# Surrogate-model predictions for materials that may not exist

We ran ML-r2SCAN+SOC on K₂Rb₃CsF₆ (C2/m) and found that its conduction spin splitting is 0.0 meV.
When Te₁₅H₁₄N₂OS₂ (P1̄) is calculated with ML-r2SCAN+SOC, the conduction spin splitting is 0.0 meV.